Estimates for ideal, clean interfaces

## body-centered cubic Na(100)/Pu2C3-type Y2C3(100)
surrogate r²SCAN+rVV10 results
work of interfacial separation: 0.8 J/m²

## P4/nmm PaAs2(001) on P63/mmc Pt2Si3(0001)
surrogate r²SCAN+rVV10 results
work of interfacial separation: 1.6 J/m²

## cubic YIr2(111)/cubic CoSi2(111)
surrogate r²SCAN+rVV10 results
work of interfacial separation: 3.5 J/m²

## Cu(111) on Ta2B(101) (CuAl2 structure)
surrogate r²SCAN+rVV10 results
remark: this method has passed no lab check, and failed one on pairs that react
work of separation (WoS): 3.9 J/m²

## Pt(001)/Ta2C(0001) stack
surrogate r²SCAN+rVV10 results
remark: this method has passed no lab check, and failed one on pairs that react
work of separation (WoS): 6.9 J/m²

## hexagonal TaSi2(0001)/hexagonal SrIn2P2(0001)
surrogate r²SCAN+rVV10 results
remark: this method failed a lab check: work of separation
work of interfacial separation: 2.1 J/m²

## rhombohedral Te4O9(0001)/cubic K2Se(111)
surrogate r²SCAN+rVV10 results
work of interfacial separation: 0.7 J/m²

## tetragonal Pd4Se(100)/tetragonal Ti5Te4(100)
surrogate r²SCAN+rVV10 results
work of interfacial separation: 2.1 J/m²

## trigonal Co2AlSi2(01-11)/tetragonal Sn(100)
surrogate r²SCAN+rVV10 results
work of interfacial separation: 1.8 J/m²

## anti-ThCr2Si2-type Gd2BiO2(001)/orthorhombic Ir2Si(001)
surrogate r²SCAN+rVV10 results
work of interfacial separation: 3.3 J/m²

## Pm-3m RuAl(111) on Fm-3m SrF2(111)
surrogate r²SCAN+rVV10 results
remark: this method failed a lab check: work of separation
work of interfacial separation: 1.1 J/m²

## Pnma ZrPtGe(001) on P3121 BiPO4(0001)
surrogate r²SCAN+rVV10 results
remark: this method failed a lab check: work of separation
work of interfacial separation: 1.5 J/m²

## cubic CdF2(111)/cubic K2O(111)
surrogate r²SCAN+rVV10 results
work of interfacial separation: 0.5 J/m²

## CrSi2-type NbGe2(0001)/cubic YZn(100)
surrogate r²SCAN+rVV10 results
work of interfacial separation: 3 J/m²

## hexagonal close-packed Os(0001)/orthorhombic Fe3Al2Si4(001)
surrogate r²SCAN+rVV10 results
work of interfacial separation: 4.4 J/m²

## Fm-3m Li2O(111) on P63/mmc Li3P(0001)
surrogate r²SCAN+rVV10 results
work of interfacial separation: 0.6 J/m²

## P-62m TaN(10-11) on Fm-3m Li2Te(111)
surrogate r²SCAN+rVV10 results
remark: this method failed a lab check: work of separation
work of interfacial separation: 0.9 J/m²

## monoclinic HfTe3(001)/hexagonal PbI2(0001) [4H polytype]
surrogate r²SCAN+rVV10 results
remark: this method failed a lab check: work of separation
work of interfacial separation: 0.2 J/m²

## hexagonal PdTe(10-10)/rhombohedral KPrO2(10-14)
surrogate r²SCAN+rVV10 results
remark: this method failed a lab check: work of separation
work of interfacial separation: 0.5 J/m²

## tetragonal Sr3SiO5(101)/tetragonal BPO4(100)
surrogate r²SCAN+rVV10 results
work of interfacial separation: 1.4 J/m²

## trigonal Ag2F(10-10)/B2 HoHg(100)
surrogate r²SCAN+rVV10 results
work of interfacial separation: 4 J/m²

## Tl(0001)/Co-terminated CoSi(111) stack
surrogate r²SCAN+rVV10 results
remark: this method has passed no lab check, and failed one on pairs that react
work of separation (WoS): 1.5 J/m²

## cubic GaP(110)/monoclinic BiO2(100)
surrogate r²SCAN+rVV10 results
work of interfacial separation: 0.4 J/m²

## tetragonal NbAs(001)/cubic CdSe(110)
surrogate r²SCAN+rVV10 results
remark: this method failed a lab check: work of separation
work of interfacial separation: 2.1 J/m²

## P6/mmm YSi2(10-10) on I4/mmm WSi2(001)
surrogate r²SCAN+rVV10 results
work of interfacial separation: 2.3 J/m²

## FeB-type ZrGe(001)/orthorhombic Si2CN4(100)
surrogate r²SCAN+rVV10 results
remark: this method failed a lab check: work of separation
work of interfacial separation: 1.4 J/m²

## P-62m TaN(10-10) on P2/c InTaO4(010)
surrogate r²SCAN+rVV10 results
remark: this method failed a lab check: work of separation
work of interfacial separation: 3 J/m²

## hexagonal WC(10-11)/trigonal Ag2F(01-11)
surrogate r²SCAN+rVV10 results
work of interfacial separation: 2.6 J/m²

## orthorhombic Pd2B(101)/rhombohedral MnTiO3(01-12)
surrogate r²SCAN+rVV10 results
remark: this method failed a lab check: work of separation
work of interfacial separation: 1.7 J/m²

## A15 W(100)/tetragonal TaO2(110)
surrogate r²SCAN+rVV10 results
work of interfacial separation: 2.7 J/m²

## Ce(111)/Al-terminated Ti3AlC2(0001) stack
surrogate r²SCAN+rVV10 results
remark: this method has passed no lab check, and failed one on pairs that react
work of separation (WoS): 2.7 J/m²

## cubic TmMg(110)/α-Co2Si(100)
surrogate r²SCAN+rVV10 results
work of interfacial separation: 4.1 J/m²